{"formula": "a-C–H (81 at.% C and 19 at.% H, density 2.165 g/cm³)", "xc": "ML-r2SCAN+rVV10", "remark": "a learned potential made the glass", "Young's modulus [GPa]": 236}